## TaCo2 (111) surface (space group Fd-3m, cubic)
ML-RPBE results
E_ads(Cl) from RPBE: -1.90 eV

## C12H13Cl3Hf (space group C2, monoclinic)
ML-r2SCAN+rVV10 results
me*: 8.9 mₑ

## monolayer WSi2N4 on NbS2
ML-r2SCAN+rVV10 with HSE06 band edges results
remark: this method failed a lab check
barrier height ΦBn: 2.39 eV

## Sr0.5Pb0.5Zr0.25Ti0.75O3/KTa0.25Nb0.75O3, pseudomorphic on KTaO3(001)
an ML model of a dielectric-dependent hybrid + spin-orbit coupling results
remark: this method failed a lab check
valence band lineup (first layer measured from the second layer): 0.84 eV

## InP(110) on a TmN(100) substrate
ML-r2SCAN+rVV10 results
remark: this method failed a lab check
work of interfacial separation: 0.64 J/m2

## MoBTe (space group R-3m), (0001) surface
ML-r2SCAN+rVV10 results
γ_surf: 0.19 J/m2

## RbTmS2(10-14) on a PrBr3(10-10) substrate
ML-r2SCAN+rVV10 results
remark: this method failed a lab check
work of interfacial separation: 0.33 J/m2

## Pt-doped Al at 900 K
ML-r²SCAN results
free energy of grain boundary segregation: -0.55 eV

## ZrVSi/GaAs(001) contact
ML-r²SCAN results
specific interfacial energy: 0.01 J/m2

## Sc2AgAu (space group P21/m, monoclinic)
ML-r²SCAN results
plasma frequency ωp: 3.17 eV

## Sr5OSe4 (space group I4, tetragonal)
ML-HSE06 results
optical dielectric constant: 4.45

## ScTiNiCo3GaAl (space group R3m)
ML-r²SCAN results
shear modulus: 92 GPa

## ZnHfTiO5 (space group Pmma, orthorhombic)
ML-r²SCAN results
optical dielectric constant: 4.45

## MnNi6Ga (102) surface (space group P4/mmm, tetragonal)
ML-BEEF-vdW, on RPBE's structures results
OH adsorption energy (BEEF-vdW): -0.43 eV

## IrO2(100)/K(110) interface
ML-r2SCAN+rVV10 results
remark: this method failed a lab check
work of separation (WoS): 2.10 J/m2

## Rb2AgIrBr6 (space group P-3m1, trigonal)
ML-r2SCAN+rVV10 results
mh: 2.62 mₑ